Estimates, from a fitted model

Each compound, then its ML-estimated Debye temperature [kelvin]
BaSi2Ru2 | 294
AgSn<sub>0.2</sub>Ge<sub>1.8</sub>P<sub>3</sub> | 339
SrCo<sub>2</sub>Au<sub>9</sub> | 180
Dy<sub>4</sub>MgPt | 198
SiTa<sub>0.95</sub>RuTe<sub>0.05</sub> | 310
Mo<sub>2.29</sub>Re<sub>2.71</sub>Ga<sub>3</sub> | 391
Nd<sub>2</sub>B<sub>0.2</sub>Zn<sub>0.8</sub>C | 258
Ce2Mg3Ge6 | 280